Compound  Space group  System  Theory  Remark  Result
a-Al23.1Ca10.1Hf7.3O59.4  -  -  ML-DFT-r2SCAN  a learned potential made the glass  static relative permittivity 11
rhombohedral Ba3Cl10Sr2  No. 166  -  ML-r2SCAN+rVV10  -  effective mass of electrons 1.0 m_e
tungsten (W)  -  isolated In impurity  ML-DFT-r2SCAN  -  E_sol relative to the pure solute element 2.0 eV
trigonal CuIr4Sc4Zn  No. 149  -  ML-DFT-r2SCAN  -  estimated electronic band gap 0.0 eV
CdSnTeI2  P1  -  ML-DFT-r2SCAN  -  hole effective mass mh* 0.8 m_e
half-Heusler BiPdYb  -  -  ML-DFT-r2SCAN  -  average linear thermal expansion coefficient at 300 K 13 ppm/°C
LaAl0.25Sc0.75O3/LaIn0.25Lu0.75O3 on LaAl0.75Ga0.25O3(001)  -  -  an ML model of a dielectric-dependent hybrid+SOC  this method failed a lab check  valence-band edge of the first layer above that of the second layer -0.4 eV
orthorhombic Ge3O8Sn  No. 71  Al-for-Sn substitution  ML-DFT-HSE06  further charges may be stable  (+/0) thermodynamic transition level above the valence band edge 0.1 eV
CoNi3As2P10  P-1  -  ML-DFT-r2SCAN  -  formation energy from the elements -0.3 eV atom⁻¹
Cd3Ga2Ti3O12  P1  -  ML-DFT-r2SCAN  -  formation energy from the elements -2.4 eV atom⁻¹
a-Al–Si–O–N (20 at.% Al, 20 at.% Si, 40.2 at.% O and 19.8 at.% N)  -  -  ML-DFT-HSE06  a learned potential made the glass  estimated Eg (with band tails) 4.4 eV
GeH4S3  P-1  -  ML-DFT-HSE06  -  high-frequency dielectric constant 3.6
a-Al19.2B11.1Si8.1O61.6  -  -  ML-DFT-r2SCAN  a learned potential made the glass  static relative permittivity 5.7
a-Hf22.4Y13.1O64.5  -  -  ML-DFT-r2SCAN  a learned potential made the glass  static relative permittivity 19
HfB2 on Si(001)  -  -  ML-DFT-r2SCAN  -  specific interfacial energy 2.2 J/m²
a-Si20.1Al10.8Y5O64  -  -  ML-r2SCAN+rVV10  a learned potential made the glass  ΔE_form -3.2 eV atom⁻¹
MgTe2(110)/ZnSiAs2(110) junction  -  -  ML-r2SCAN+rVV10  this method failed a lab check  work per unit area to separate the interface into two free surfaces 0.7 J/m²
Ba0.5Sr0.5Zr0.75Hf0.25O3/Sr0.5Ca0.5Zr0.75Ti0.25O3 grown on Ba0.5Sr0.5Zr0.75Hf0.25O3(001)  -  -  an ML model of a dielectric-dependent hybrid+SOC  this method failed a lab check  valence-band edge of the first layer above that of the second layer -0.2 eV
AuTl/a-SiO2 interface  -  -  ML-DFT-r2SCAN  a learned potential made the glass; this method failed a lab check  eWF 3.7 eV
LiRaGaF6  P312  -  ML-DFT-HSE06  -  estimated electronic band gap 8.4 eV
Mo3Si(111)/CaPtF6(01-12) junction  -  -  ML-r2SCAN+rVV10  this method failed a lab check  work per unit area to separate the interface into two free surfaces 3.1 J/m²
orthorhombic MnNdO6Ta  No. 18  temperature: 300  ML-DFT-r2SCAN  -  r2SCAN-BTE orientationally averaged lattice thermal conductivity at 300 K in the isotopically pure limit 6 W/(m K)
rhombohedral Bi8Ru3Zn  No. 148  -  ML-r2SCAN+rVV10  -  estimated electronic band gap 0.0 eV
C17H14O6S  P-1  H and S on each other's sites, charge: 0  ML-DFT-r2SCAN  -  energy cost of swapping two nearby atoms 3.2 eV